Neural-network predictions for real and hypothetical materials (not calculations):

Calculations on NbZrNaO5 (P21/c, no. 14) with ML-DFT-r2SCAN (remark: without LO-TO splitting) yield a top zone-centre optical mode of 898 1/cm.
Calculations on NiZrSb (Cm, no. 8) with ML-DFT-r2SCAN (remark: without LO-TO splitting) yield a top zone-centre optical mode of 228 1/cm.
With ML-DFT-r2SCAN, we obtain for Ru9Ag4Ta3Y32 (Fddd, no. 70) (remark: without LO-TO splitting) a top zone-centre optical mode of 212 1/cm.
Calculations on C2H12ClNNa2S8V2 (P21/m, no. 11) with ML-r²SCAN+rVV10 (remark: without LO-TO splitting) yield a top zone-centre optical mode of 3435 1/cm.